Surrogate-model predictions for known or invented materials (not calculations).

1. KZn3AuS5 (space group P1), (011) surface: ML-DFT-r2SCAN ionization potential 5.2 eV
2. cubic Al₆Bi₂Sb₅P(331) (space group P-43m, cubic): ML-r2SCAN+rVV10 ionization potential 4.9 eV
3. triclinic KNaCaCd₂S₄(001) (space group P-1, triclinic): ML-r2SCAN+rVV10 ionization potential 4.0 eV
4. Cu2P2O7 (space group C2/c), (110) surface: ML-r2SCAN+U ionization potential 7.5 eV
5. tetragonal AsSiSbO₆(110) (space group P4₂nm, tetragonal): ML-r2SCAN+U ionization potential 6.9 eV
6. rhombohedral Sr₃IrO₆(21-34) (space group R-3, rhombohedral): ML-r2SCAN+U+rVV10 ionization potential 3.8 eV
7. orthorhombic CuCd₂GaSe₄(110) (space group Pmn2₁, orthorhombic): ML-DFT-r2SCAN ionization potential 5.3 eV
8. tetragonal Cd₄HgTe₅(210) (space group I-4, tetragonal): ML-r2SCAN+rVV10 ionization potential 5.5 eV